Surrogate-model predictions

- fcc Au(111)/hexagonal Be(0001) interface: ML-predicted r2SCAN+rVV10 separation work 2.82 J m⁻²
- orthorhombic NiSi(111)/rock-salt KI(100) interface: ML-predicted r2SCAN+rVV10 (remark: this method failed a lab check: work of separation) separation work 0.59 J m⁻²
- fluorite-type NiSi$_{2}$(111)/chalcopyrite-type CuPN$_{2}$(110) interface: ML-predicted r2SCAN+rVV10 (remark: this method failed a lab check: work of separation) separation work 2.13 J m⁻²
- cubic RuAl(110)/hexagonal ScB$_{2}$(10$\bar{1}$1) interface: ML-predicted r2SCAN+rVV10 separation work 3.96 J m⁻²
- P-3m1 Co2AlSi2(11-20) on C2/m HgCdO2(100): ML-predicted r2SCAN+rVV10 (remark: this method failed a lab check: work of separation) separation work 1.99 J m⁻²
- FeB-structured TiSi(210)–W(110) interface: ML-predicted r2SCAN+rVV10 (remark: this method has passed no lab check, and failed one on pairs that react) ideal work of separation (W$_{sep}$) 4.19 J m⁻²
- orthorhombic MoO$_{3}$(100)/hexagonal SrCuAs(10$\bar{1}$0) interface: ML-predicted r2SCAN+rVV10 separation work 0.84 J m⁻²
- Pmmn CuTe(001) on C2/c GdNbO4(110): ML-predicted r2SCAN+rVV10 (remark: this method failed a lab check: work of separation) separation work 0.32 J m⁻²